Neural-network predictions for known or invented materials (not simulated directly):

crystal  symmetry  theory  remark  estimated band gap [eV]
C10H14BrNb3O2  Cc, no. 9  ML-r²SCAN+rVV10  -  2.10
C6Hf4La2N3Sm6  R-3m, no. 166  ML-DFT (PBEsol)  4f levels left out  0.00
AsIZn2  Pna2_1, no. 33  ML-DFT (r2SCAN)  -  1.95
LiS4Y3  C2/m, no. 12  ML-optB86b-vdW  -  0.00
FeNa3O4Ru2S6Sr2  P-1, no. 2  ML-r²SCAN+U  -  0.49
CMoN2Nb2  P-6m2, no. 187  ML-DFT (r2SCAN)  -  0.00
CsLiPu2S4  Cmcm, no. 63  ML-r²SCAN+rVV10  -  0.30
CN2TiV2  P6_3/mmc, no. 194  ML-DFT (r2SCAN)  -  0.00